Output of a DFT surrogate for possibly hypothetical materials (not first-principles results)

Calculations on a neutral missing Sb atom in Zn$_{3}$Sb$_{2}$Se$_{6}$ in I$\bar{4}$3m (antimony-rich environment) with ML-DFT-r2SCAN yield a formation energy of 2.78 eV. With ML-DFT-r2SCAN, we obtain for a neutral missing P atom in Sr$_{2}$Pt$_{3}$ZnP$_{4}$ in P$\bar{4}$m2 (phosphorus-rich environment) a formation energy of 0.94 eV. With ML-r²SCAN+rVV10, we obtain for a neutral missing Pt atom in Ca$_{2}$AgPt$_{3}$ in Cm (platinum-rich environment) a formation energy of 1.63 eV. With ML-DFT-r2SCAN, we obtain for a neutral missing Ag atom in Sc$_{5}$TiAg$_{6}$ in Immm (silver-rich environment) a formation energy of 1.41 eV. With ML-r²SCAN+U, we obtain for a neutral missing Ni atom in NiIn$_{2}$O$_{4}$ in P4$_{2}$/mbc (nickel-rich environment) a formation energy of 4.81 eV. Calculations on a neutral missing O atom in RbAsO$_{3}$ in P2$_{1}$/c (oxygen-rich environment) with ML-DFT-r2SCAN yield a formation energy of 1.77 eV. Calculations on a neutral O vacancy in K2RbCo6Ag3O12 in P1 (O-rich) with ML-DFT-r2SCAN yield a formation energy of 2.16 eV. With ML-DFT-r2SCAN, we obtain for a neutral missing O atom in AlSbO$_{4}$ in P$\bar{4}$2$_{1}$m (oxygen-rich environment) a formation energy of 4.06 eV. Calculations on a neutral missing Li atom in Li$_{10}$Zn$_{4}$O$_{9}$ in P4$_{2}$/nmc (lithium-rich environment) with ML-DFT-r2SCAN yield a formation energy of 3.84 eV. With ML-DFT-r2SCAN, we obtain for a neutral missing Zn atom in ZnAlAsS in R3m (zinc-rich environment) a formation energy of 2.89 eV. With ML-DFT-r2SCAN, we obtain for a neutral missing C atom in Hf$_{2}$Ti$_{12}$Ga$_{2}$C$_{3}$ in Fd$\bar{3}$m (carbon-rich environment) a formation energy of 2.92 eV. Calculations on a neutral missing Bi atom in Bi$_{7}$Ni$_{8}$Sn$_{5}$ in R3m (bismuth-rich environment) with ML-DFT-r2SCAN yield a formation energy of 0.92 eV. Calculations on a neutral missing Y atom in Y$_{3}$GaC in Pm$\bar{3}$m (yttrium-rich environment) with ML-DFT-r2SCAN yield a formation energy of 3.74 eV. With ML-DFT-r2SCAN, we obtain for a neutral missing Se atom in TlScSe$_{2}$ in C2/m (selenium-rich environment) a formation energy of 3.40 eV. With ML-r²SCAN+rVV10, we obtain for a neutral missing Te atom in KLuZnTe$_{3}$ in Cmcm (tellurium-rich environment) a formation energy of 2.76 eV. With ML-DFT-r2SCAN, we obtain for a neutral C vacancy in Ta4MoC4 in P3m1 (C-rich) a formation energy of 0.84 eV.